{"formula": "HfIn2", "sg": "P4/mmm", "xc": "ML-r2SCAN", "vibrational free energy (100 K) [meV/atom]": 12.6}
{"formula": "CuSrIn2Te4", "sg": "P1", "xc": "ML-r2SCAN+rVV10", "vibrational free energy (100 K) [meV/atom]": 7.9}
{"formula": "Mg2ZrSbO6", "sg": "P1", "xc": "ML-r2SCAN+U", "vibrational free energy (100 K) [meV/atom]": 64.9}
{"formula": "CaMg5Te6", "sg": "C2/m", "xc": "ML-r2SCAN", "vibrational free energy (100 K) [meV/atom]": 17.9}
{"formula": "Ge3SiS8", "sg": "P3221", "xc": "ML-r2SCAN", "vibrational free energy (100 K) [meV/atom]": 43.4}
{"formula": "Sc3AlSi4Ag6", "sg": "Immm", "xc": "ML-r2SCAN", "vibrational free energy (100 K) [meV/atom]": 28.8}
{"formula": "Rb4CdF6", "sg": "R-3c", "xc": "ML-r2SCAN+rVV10", "vibrational free energy (100 K) [meV/atom]": 23.4}
{"formula": "RbInW2O8", "sg": "C2/c", "xc": "ML-r2SCAN", "vibrational free energy (100 K) [meV/atom]": 65.1}
{"formula": "Na3GaAs2", "sg": "Ibam", "xc": "ML-r2SCAN", "vibrational free energy (100 K) [meV/atom]": 20.3}
{"formula": "MgNp2MnSb4Se10", "sg": "P2/m", "xc": "ML-r2SCAN+rVV10", "vibrational free energy (100 K) [meV/atom]": 14.8}
{"formula": "TaPd2S6", "sg": "Ccce", "xc": "ML-r2SCAN+U", "vibrational free energy (100 K) [meV/atom]": 39.6}
{"formula": "BaSbO(BO3)", "sg": "Pnma", "xc": "ML-r2SCAN", "vibrational free energy (100 K) [meV/atom]": 75.1}